Estimates, from a fitted model

For each compound: ML-estimated lattice constant a [ångströms]; ML-estimated melting point [K]; ML-estimated highest phonon frequency [meV]
Zn0.32Co1.68YSbO6 (R3) = 6.47 1801 89.7
Ga0.85In0.15P (F-43m) = 5.904 1488 47.2
Bi2PtTi4 (I4/mcm) = 10.46 1547 39.5
OsCdEu4 (F-43m) = 12.05 1044 18.6
Be2BaAs2 (P-3m1) = 4.014 1793 63.1
CeCd0.8Sb1.95Sn0.05 (P4/nmm) = 5.076 1480 20.3
PdBiBa (P63/mmc) = 4.723 1237 19.8
Er6FeBi2 (P-62m) = 8.44 1572 20.7
Nb0.15Zr0.126Ti0.714Cr2.01 (Fd-3m) = 7.67 1850 50.5
TbSiNi (P-62m) = 5.950 1718 40.2
Cu3F0.0098N0.9702O0.05 (Pm-3m) = 4.008 1310 81.1
Cu15Ge4 (I-43d) = 7.33 1063 30.8
ScPd2Pb0.98Ba0.02 (Fm-3m) = 6.69 1568 24.4
K2RbBiF6 (Fm-3m) = 9.27 983 56.2
SrIn2P4 (I4/mcm) = 9.22 1211 46.5
elpasolite Rb2NaErF6 = 8.70 1271 60.1